Compound, Space group, Functional, Remark, Result
Ca0.5Pb0.5Zr0.5Hf0.5O3/K0.5Ag0.5TaO3 on K0.5Na0.5TaO3(001), -, an ML model of a dielectric-dependent hybrid + SOC, this method failed a lab check, electron barrier from the first layer into the second -1.75 eV
amorphous Lu75Sn25 oxide, -, ML-r²SCAN+rVV10, a learned potential made the glass, density 8.62 g/cm³
GaSb/In0.25Al0.75As0.625Sb0.375 on In0.25Al0.75As(001), -, ML-HSE06 + SOC, this method failed a lab check, electron barrier from the first layer into the second -0.01 eV
(001)-oriented Sc2Zr3Ge5 surface, Cmcm, ML-r2SCAN meta-GGA, -, work function 3.70 eV